Estimates, from a fitted model

-- ML-estimated Poisson's ratio of MoNa₄CaO₆ is 0.25